Estimates for ideal, clean interfaces

Nb3Te4(10-10) on a Ti3SiC2(0001) substrate
functional: ML-r2SCAN+rVV10
work of separation: 2.52 J/m²

CuGaO2(01-12) on a SrS(100) substrate
functional: ML-r2SCAN+rVV10
work of separation: 0.67 J/m²

Pb(001) on B-terminated aluminium diboride-type TiB2(0001)
functional: ML-r2SCAN+rVV10
remark: this method has passed no lab check, and failed one on pairs that react
work of separation: 2.04 J/m²

ThN(100) on a Fe2B(211) substrate
functional: ML-r2SCAN+rVV10
work of separation: 2.83 J/m²

Cu2GeTe3(010) on an Al(111) substrate
functional: ML-r2SCAN+rVV10
work of separation: 0.89 J/m²

Pm-3m TmTl(111) on P63/mmc Os(10-11)
functional: ML-r2SCAN+rVV10
work of separation: 3.56 J/m²

Ti3Se4(10-10) on a HfGeO4(001) substrate
functional: ML-r2SCAN+rVV10
remark: this method failed a lab check: work of separation
work of separation: 1.26 J/m²

Pt3Sn(111) on Ti-terminated 211 MAX-type Ti2AlN(0001)
functional: ML-r2SCAN+rVV10
remark: this method has passed no lab check, and failed one on pairs that react
work of separation: 5.1 J/m²

LiPb(10-11) on a HoRh(100) substrate
functional: ML-r2SCAN+rVV10
work of separation: 2.83 J/m²

ScNi2(111) on a SrZn2P2(0001) substrate
functional: ML-r2SCAN+rVV10
remark: this method failed a lab check: work of separation
work of separation: 2.26 J/m²

CuCl(100) on a La2Si2O7(011) substrate
functional: ML-r2SCAN+rVV10
work of separation: 1.09 J/m²

Pbcn W2C(101) on P63mc CuI(10-10)
functional: ML-r2SCAN+rVV10
remark: this method failed a lab check: work of separation
work of separation: 1.77 J/m²

WN(10-10) on a TaSb2(10-1) substrate
functional: ML-r2SCAN+rVV10
work of separation: 0.63 J/m²

K2PdCl6(110) on an InSb(110) substrate
functional: ML-r2SCAN+rVV10
work of separation: 0.69 J/m²

NdSb(100) on a NbTe4(110) substrate
functional: ML-r2SCAN+rVV10
work of separation: 0.69 J/m²

Ni2Si(100) on a TaN(10-11) (P-6m2) substrate
functional: ML-r2SCAN+rVV10
work of separation: 4.46 J/m²